SrxPb1−xHfO3 (x = 0.5)/BaTixGe1−xO3 (x = 0.25) interface, (001) orientation, at the in-plane lattice constant of KTa0.75Nb0.25O3 by an ML model of a dielectric-dependent hybrid+SOC (remark: this method failed a lab check) -> hole barrier from the first layer into the second 0.73 eV